Formula & Symmetry & System & Method & Result \\
\hline
Cu2ScZrO4 & P31m & - & ML-r²SCAN+U & gap slope with pressure 6 meV/GPa \\
VNa5O5 & C2/m, monoclinic & - & ML-DFT (r2SCAN) & hole polaron binding 418 meV \\
PaLi5S5 & C2/m, monoclinic & T = 300 K & ML-DFT (r2SCAN) & lattice thermal conductivity (c) 3.31 W/(m K) \\
Sn3BaCs2S8 & R3, rhombohedral & - & ML-r²SCAN+rVV10 shifted to the HSE06 gap & direct absorption at 589 nm 0.0 per μm \\
Lu2Sn4O7 & Fm-3m, cubic & - & ML-hybrid DFT (HSE06) & estimated least direct gap 2.20 eV \\
PdCo2Zr3 & P42_12, tetragonal & - & ML-DFT (r2SCAN) & magnetisation 0.015 T \\
Pd3ZrNd & Cmcm, orthorhombic & - & ML-r²SCAN+rVV10 & lowest plasma frequency 2.60 eV \\
Ta2Ba6O11 & P1, triclinic & - & ML-DFT (r2SCAN) & largest shear thickness coupling k2 0.3 % \\
Rh2La5Ge & I4/mcm, tetragonal & - & ML-DFT (r2SCAN) & resistivity times mean free path along worst axis 30.7 ×10⁻¹⁶ Ω m² \\
Sn3Pd2Sr2 & C2/m, monoclinic & - & ML-DFT (r2SCAN) & reflectance (633 nm) 56.4 % \\
RhGaCuCo & F-43m, cubic & - & ML-DFT (r2SCAN) & density 9.8 g/cm³ \\
ZnBe9Mg2Te8Se4 & P-1, triclinic & - & ML-r²SCAN + SOC & valence spin splitting coefficient α 0.0084 eV Å \\